Estimates, from a fitted model

ML-estimated lattice constant [Å]
Re0.9Fe0.1 intermetallic (P63/mmc, no. 194) | 5.072
Tb4TeGa12 (Im-3m, no. 229) | 8.99
La3Co29Si4Ni10 (P4/nmm, no. 129) | 9.05
P4/nmm NdOCl0.66I0.34 | 4.094
Pm-3m Sr0.95Ti0.97Cu0.03O3 | 3.891
ordered BeSn0.5Ge0.5P2 (I-4, no. 82) | 5.332
P4/nmm LiEu2GaGe2 | 4.834
Mn3Co0.75Sc0.25N0.74 (manganese cobalt scandium nitride) (Pm-3m, no. 221) | 4.744
I4/mmm Bi3Te3O2 | 4.091
Mg(GaBr4)2 (P42nm, no. 102) | 8.80
I-43m Co0.7Ni1.3Al11 | 9.04
CoSnSe3 (cobalt tin selenide) (R3c, no. 161) | 6.61
CaCrSeO (P4/nmm, no. 129) | 3.923
Yb0.57Ca0.43Pd2Al3 intermetallic (P6/mmm, no. 191) | 8.94
Na2Sn4S5 (sodium tin sulfide) (R-3m, no. 166) | 5.604
P41 N2PrRh | 4.508
PrNi0.8Pd1.2 intermetallic (Fd-3m, no. 227) | 7.51
Cs2PbI6 (cesium lead iodide) (Fm-3m, no. 225) | 11.82
R-3m LiTmO2 | 3.804
Mg0.95Ca0.05O (magnesium calcium oxide) (Fm-3m, no. 225) | 4.389